{"formula": "amorphous Y0.8Si0.2O1.6 on Ge", "xc": "ML-r2SCAN with hybrid band edges", "remark": "a learned potential made the glass; this method failed a lab check", "conduction band discontinuity (insulator relative to the semiconductor) [eV]": 2.91}
{"formula": "C10H10N4S", "sg": "P-1, #2", "case": "300 K", "xc": "ML-r²SCAN", "lattice thermal conductivity κl in the absence of isotopic disorder [W/(m·K)]": 1.55}
{"formula": "AlAs–Al0.625Ga0.375As0.25P0.75 heterointerface on a (001) GaAs substrate", "xc": "ML-HSE06 with spin–orbit coupling", "remark": "this method failed a lab check", "conduction-band edge of the second layer above that of the first layer [eV]": -0.16}
{"formula": "KCl(001) with a Pb(111) overlayer", "xc": "ML-r2SCAN+rVV10 with HSE06 band edges", "Schottky barrier Φn [eV]": 2.89}
{"formula": "a-Te21.7Nb8.6Ge1.6O68.1", "xc": "ML-r2SCAN with HSE06's shift", "remark": "a learned potential made the glass; this method failed a lab check", "estimated Tauc band gap [eV]": 3.61}
{"formula": "YbIn(110) [Pm-3m]/NbFeSb(110) [F-43m] Schottky contact", "xc": "ML-r2SCAN+rVV10 with HSE06 band edges", "remark": "this method failed a lab check", "Schottky barrier Φn [eV]": 0.56}
{"formula": "Cu(111) on Si-ended La2SiO5(010) (X1 oxyorthosilicate structure)", "xc": "ML-r2SCAN+rVV10 with HSE06 band edges", "Schottky barrier Φn [eV]": 2.31}
{"formula": "Pb5MnBr12", "sg": "C2/m, #12", "xc": "ML-r2SCAN+rVV10", "effective mass of electrons [m₀]": 0.58}
{"formula": "ordered Mg0.5Cd0.5Se", "sg": "P-4m2, #115", "case": "cadmium on the selenium site", "xc": "ML-DD-RSH-CAM", "remark": "further charges may be stable", "acceptor level (−/0) above Ev [eV]": 3.25}
{"formula": "HfSc4FePd2Au", "sg": "C2/c", "xc": "ML-r²SCAN", "E_f [eV/atom]": -0.56}
{"formula": "YAuZn11", "sg": "C2/m, #12", "case": "yttrium vacancy migration, path: the easiest", "xc": "ML-r2SCAN on a learned potential's paths", "Em [eV]": 2.86}
{"formula": "Mg(10-10) contact to 1L-arsenene", "xc": "ML-r2SCAN+rVV10", "unrelaxed work of separation W_sep [J/m2]": 0.53}